These calculated values have been blurred a little, so none is exact

## Ge, substitutional S
approximate HSE06 results
(+2/+1) double donor level above the valence band: -0.47 eV

## InGaZnO4 (P2/m), interstitial H next to interstitial H, an ordered alloy
approximate HSE06 results
remark: at or just beyond a band edge in HSE06
(+2/0) transition level above the valence band: 3.09 eV

## α-Al<sub>2</sub>O<sub>3</sub>, interstitial Cu atom
approximate HSE06 results
(+2/+1) double donor level above the valence band: 2.77 eV

## zinc-blende ZnSe (F-43m), N on Se's site next to N on Se's site
approximate HSE06 results
remark: the host may rearrange around N_Se–N_Se(+2)
(+2/-2) transition level above the valence band: 0.57 eV

## HfSiO4 (I41/amd), Al on Si's site next to N on O's site
approximate HSE06 results
remark: the host may rearrange around Al_Si–N_O(+2)
(+3/+2) triple donor level above the valence band: 1.67 eV

## alpha-quartz SiO<sub>2</sub>, O-Zr pair (O<sub>i</sub>–Zr<sub>Si</sub>)
approximate HSE06 results
(-1/-2) double acceptor level above the valence band: 4.42 eV

## GaAs, Cu-Be pair (Cu<sub>Ga</sub>–Be<sub>Ga</sub>)
approximate HSE06 results
(0/-1) acceptor level above the valence band: 0.07 eV

## baddeleyite-type HfO<sub>2</sub>, Cu-Y pair (Cu<sub>i</sub>–Y<sub>Hf</sub>)
approximate HSE06 results
(+2/+1) double donor level above the valence band: 0.99 eV

## beta-Si<sub>3</sub>N<sub>4</sub> (P6<sub>3</sub>/m), Ge-Al pair (Ge<sub>Si</sub>–Al<sub>Si</sub>)
approximate HSE06 results
remark: Al_Si–Ge_Si(-3) has rearranged away from the named sites; some electrons of Al_Si–Ge_Si(-3) may be the host's own
(-1/-3) transition level above the valence band: 4.88 eV

## ordered Hf<sub>0.5</sub>Zr<sub>0.5</sub>O<sub>2</sub> (Pc), Sc-for-Hf substitution, ordered arrangement of the alloy atoms
approximate HSE06 results
remark: the host may rearrange around Sc_Hf(+1)
(+1/0) donor level above the valence band: 0.3 eV

## hexagonal La2O3 (P-3m1), vacancy of O next to a vacancy of O
approximate HSE06 results
(+1/0) donor level above the valence band: 4.77 eV

## cubic Y2O3 (Ia-3), Ge on Y's site next to N on O's site
approximate HSE06 results
(+4/+3) transition level above the valence band: 0.93 eV

## 4H-SiC, Ga-Cl pair (Ga<sub>Si</sub>–Cl<sub>C</sub>)
approximate HSE06 results
(+1/0) donor level above the valence band: 2.15 eV

## cubic BAs, C-Be pair (C<sub>As</sub>–Be<sub>B</sub>)
approximate HSE06 results
(-1/-2) double acceptor level above the valence band: 0.14 eV

## wurtzite ZnO (P63mc), Ga on Zn's site next to a vacancy of Zn
approximate HSE06 results
(+1/0) donor level above the valence band: 0.45 eV

## AlN, Zn-S pair (Zn<sub>Al</sub>–S<sub>N</sub>)
approximate HSE06 results
(+1/0) donor level above the valence band: 0.04 eV

## β-Ga2O3 (C2/m), Be on Ga's site next to F on O's site
approximate HSE06 results
(+1/0) donor level above the valence band: 0.58 eV

## 2H-WS<sub>2</sub> (P6<sub>3</sub>/mmc), W monovacancy
approximate HSE06 results
(-1/-2) double acceptor level above the valence band: 0.94 eV

## zinc-blende SiGe (F-43m), Sb on Si's site next to a vacancy of Ge, an ordered alloy
approximate HSE06 results
remark: Sb_Si–v_Ge(-1) can rearrange into a lower defect; Sb_Si–v_Ge(-2) can rearrange into a lower defect; Sb_Si–v_Ge can rearrange into a lower defect
(-1/-2) double acceptor level above the valence band: 1.38 eV

## monoclinic ZrO<sub>2</sub> (P2<sub>1</sub>/c), Ta-Al pair (Ta<sub>Zr</sub>–Al<sub>Zr</sub>)
approximate HSE06 results
remark: at or just beyond a band edge in HSE06
(-1/-2) double acceptor level above the valence band: 5.43 eV

## alpha-SnO (P4/nmm), In on Sn's site next to In on Sn's site
approximate HSE06 results
(-1/-2) double acceptor level above the valence band: 0.37 eV

## hexagonal GeO<sub>2</sub>, oxygen–germanium divacancy (V<sub>O</sub>–V<sub>Ge</sub>)
approximate HSE06 results
remark: the host may rearrange around v_Ge–v_O(0); v_Ge–v_O(0) may not be converged; v_Ge–v_O can rearrange into a lower defect
(0/-2) transition level above the valence band: 3.49 eV

## bixbyite In<sub>2</sub>O<sub>3</sub> (Ia-3), N-F pair (N<sub>O</sub>–F<sub>O</sub>)
approximate HSE06 results
remark: F_O–N_O(+5) may not be converged
(+5/+4) transition level above the valence band: 1.09 eV

## zircon-type ZrSiO<sub>4</sub>, vacancy-Al pair (V<sub>O</sub>–Al<sub>Si</sub>)
approximate HSE06 results
(0/-1) acceptor level above the valence band: 4.14 eV

## bromellite (BeO), F-B pair (F<sub>O</sub>–B<sub>Be</sub>)
approximate HSE06 results
remark: B_Be–F_O can rearrange into a lower defect
(+1/0) donor level above the valence band: 6.25 eV

## rutile TiO<sub>2</sub> (P4<sub>2</sub>/mnm), F-Al pair (F<sub>O</sub>–Al<sub>Ti</sub>)
approximate HSE06 results
remark: sensitive to the host's soft mode
(0/-1) acceptor level above the valence band: 2.79 eV

## wurtzite GaN (P63mc), F on N's site next to S on N's site
approximate HSE06 results
(+3/+1) transition level above the valence band: 1.16 eV

## Si<sub>2</sub>N<sub>2</sub>O (Cmc2<sub>1</sub>), C-C pair (C<sub>N</sub>–C<sub>N</sub>)
approximate HSE06 results
(0/-1) acceptor level above the valence band: 2.09 eV

## CuAu-I ordered InGaAs2 (P-4m2), In vacancy, an ordered alloy
approximate HSE06 results
remark: v_In can rearrange into a lower defect
(-1/-2) double acceptor level above the valence band: 0.59 eV

## C (Fd-3m), Al on C's site next to Si on C's site
approximate HSE06 results
(0/-1) acceptor level above the valence band: 3.12 eV

## fluorite CaF<sub>2</sub>, F-vacancy pair (F<sub>i</sub>–V<sub>Ca</sub>)
approximate HSE06 results
remark: v_Ca–F_i(-3) may not be converged
(-2/-3) triple acceptor level above the valence band: 3.08 eV

## Si, Se-Ge pair (Se<sub>Si</sub>–Ge<sub>Si</sub>)
approximate HSE06 results
(+1/0) donor level above the valence band: 0.66 eV